Surrogate-model predictions for known or invented materials:

Sc3Tl3As2S4O21 (space group P42/nnm), (113) surface, from the bulk band edges
functional: ML-hybrid DFT (HSE06)
ionization potential: 7.93 eV

tetragonal As2 Ca1 Ru2 (space group I4/mmm)
functional: ML-DFT (r2SCAN)
remark: without LO-TO splitting
highest phonon wavenumber at q = 0 (without LO–TO splitting): 284 cm^-1

glassy Si0.93Al0.07O1.196N0.513
functional: ML-hybrid DFT (HSE06)
remark: a learned potential made the glass
estimated Eg (with band tails): 4.82 eV

tetragonal Al3 Au4 La2 Si1 (space group P-4m2)
functional: ML-DFT (r2SCAN)
formation energy: -0.78 eV per atom

Ca3Au7Ir4 (space group Imm2)
functional: ML-DFT (r2SCAN)
formation energy: -0.38 eV per atom

amorphous SiO2/HfO2 stack with an oxide layer whose cations are 50% cerium and 50% germanium
functional: ML-DFT (r2SCAN)
remark: a learned potential made the glass; this method failed a lab check; the HfO2 is largely crystalline
Vth shift: -0.401 V

Sc2Si2O7 (110)/cubic ZrO2 (111) stack
functional: ML-r²SCAN+rVV10
remark: this method failed a lab check
ideal work of separation: 1.64 J/m^2

TiP2Se6 (space group Fdd2)
functional: ML-DFT (r2SCAN)
clamped-ion dielectric permittivity ε(∞): 6.81

monoclinic O2 Ta3 Te2 (space group C2/m)
functional: ML-DFT (r2SCAN)
remark: without LO-TO splitting
highest phonon wavenumber at q = 0 (without LO–TO splitting): 552 cm^-1

ScN (100) on top of InSbS3 (001)
functional: ML-r²SCAN+rVV10 with HSE06 band edges
valence-band edge of ScN above that of InSbS3: 1.71 eV

tetragonal Lu2 Sr3 (space group P4/mmm)
functional: ML-DFT (r2SCAN)
B0: 18.8 GPa

Ag2AsBS4 (space group Pmn21), (010) surface, from the bulk band edges
functional: ML-DFT (r2SCAN)
ionization potential: 5.48 eV

Na2ZrS3 (space group C2/m), Zr and Na on each other's sites, charge: 0
functional: ML-DFT (r2SCAN)
swap energy ΔE_swap for two nearby atoms: 1.49 eV

orthorhombic Ba1 Pb1 Se2 (space group Pmm2)
functional: ML-r²SCAN+rVV10
effective mass of electrons: 0.275 mₑ

amorphous N91H9 at 2.291 g/cm³
functional: ML-r²SCAN+rVV10
remark: a learned potential made the glass
energy of formation: 0.02 eV per atom

triclinic Al2 Au1 Li1 (space group P1), (11-1) slab
functional: ML-DFT (r2SCAN)
work function φ: 3.70 eV

La3HgTiS7 (space group C2/m)
functional: ML-hybrid DFT (HSE06)
estimated energy gap: 1.62 eV

interface of In0.5Al0.3125Ga0.1875As with GaP (substrate: InP(001))
functional: ML-HSE06 with spin–orbit coupling
remark: this method failed a lab check
valence-band edge of In0.5Al0.3125Ga0.1875As above that of GaP: -0.12 eV

bilayer ScAgP2S6
functional: ML-r²SCAN+rVV10
remark: this method failed a lab check
W_sep: 0.242 J/m^2

tetragonal lead titanate (space group I4/m), point defect Cl_O, at the defect's most favorable μ limit
functional: ML-r²SCAN with HSE06 band edges
remark: further charges may be stable
defect formation energy E^f for a mid-gap Fermi level: 0.77 eV

BaZrS3 (space group Amm2)
functional: ML-DFT (r2SCAN)
hole effective mass mh*: 0.89 mₑ

WMo (space group Cmmm), (010) surface
functional: an ML model of the study of adsorption in HSE06 (starting from r²SCAN's structures)
ΔE_ads(CO) at the HSE06 level: -2.11 eV

La(001) on ZrN(001) (rock salt structure)
functional: ML-r²SCAN+rVV10
remark: this method failed a lab check
ideal work of separation: 1.84 J/m^2

trigonal As2 K2 S6 Zr1 (space group P-3)
functional: ML-r²SCAN+rVV10
formation energy: -1.06 eV per atom

La2Zr2O7 (space group C2/m), Cu on Zr's site, in the growth that favours it most
functional: ML-r²SCAN with HSE06 band edges
remark: further charges may be stable
defect formation energy E^f for a mid-gap Fermi level: 1.94 eV

monoclinic As2 K3 Te4 (space group P21/c), point defect Te_As, at the defect's most favorable μ limit
functional: ML-r²SCAN+rVV10 with HSE06 band edges
remark: further charges may be stable
defect formation energy E^f for a mid-gap Fermi level: 0.86 eV

orthorhombic Cd2 I1 N1 (space group Pnma)
functional: ML-DFT (r2SCAN)
formation energy: -0.18 eV per atom

orthorhombic Ge1 O5 Sc2 (space group Cmcm)
functional: ML-HSE06 with spin-orbit coupling where it matters, over all directions
effective mass of electrons: 0.70 mₑ

Ca2Ni2GeSi (space group P4mm)
functional: ML-hybrid DFT (HSE06)
estimated energy gap: 0.00 eV

Ir3Nb/SiO2
functional: ML-DFT (r2SCAN)
remark: a learned potential made the glass; this method failed a lab check
Φm,eff: 4.53 eV

interface of Cd0.8125Zn0.1875Te with Zn0.5Cd0.3125Mg0.1875Te (substrate: Cd0.5625Mg0.4375Te(001))
functional: ML-HSE06 with spin–orbit coupling
remark: this method failed a lab check
conduction-band edge of Zn0.5Cd0.3125Mg0.1875Te above that of Zn0.1875Cd0.8125Te: 0.29 eV

amorphous Hf2N2O9 on GaN
functional: ML-r²SCAN with hybrid band edges
remark: a learned potential made the glass; this method failed a lab check
conduction band offset (Hf2N2O9 relative to GaN): 1.87 eV